Every entry in this file is a machine-learned estimate of what the listed functional would return, not a calculated or measured result. Some random noise has been added.

Within the surrogate HSE06 hybrid DFT approximation, the binding energy for neutral defects (isolated defects minus complex) for interstitial S next to interstitial W in zinc-blende ZnS (F-43m) takes the value 3.0 eV.
Density functional theory with surrogate r2SCAN+rVV10 puts the relaxed work of adhesion for Mo(110)/Ru-terminated caesium chloride-type RuSi(111) with 10.2 atoms of C per square nanometre between film and substrate (remark: this method has passed no lab check, and failed one on pairs that react) at 3.48 J/m².
If you need the relaxed separation work for TiN(001) bonded to TaN(10-10) (tungsten carbide type) with 7.1 N atoms per square nanometre in between (remark: this method has passed no lab check, and failed one on pairs that react), surrogate r2SCAN+rVV10 gives about 0.6 J/m².
Here the dopant segregation energy (best interface site relative to the semiconductor interior, negative if the interface is preferred) for Na at an interstitial site at the Ni3Ge (Cu3Au type)/Si(110) interface (remark: an idealized interface) is given by surrogate r2SCAN meta-GGA as -1.73 eV.
Next is the Hf$_\text{Ge}$-S$_\text{i}$ associate in α-germanium, where surrogate HSE06 hybrid DFT puts the binding energy E$_{b}$ for neutral defects (> 0 is attractive) at 1.95 eV.
Surrogate HSE06 hybrid DFT predicts the binding energy (energy cost of separating the pair) for neutral defects for Fe on Ge's site next to Ru on Ge's site in diamond-cubic Ge (Fd-3m) to be 1.0 eV.
For Ga substituting for Si at the Cr/SiGe(100) interface (remark: an idealized interface), the segregation energy (dopant energy at the best interface site minus that inside the semiconductor) expected from surrogate r2SCAN meta-GGA is about -0.69 eV.
For reference, the surrogate r2SCAN meta-GGA interface segregation energy (lowest-energy interface site minus semiconductor bulk site) for a single Te atom replacing Si at the interface of SiGe(100) with an overlayer of a-ScTaO4 (remark: an idealized interface; a learned potential made the glass) is -2.2 eV.
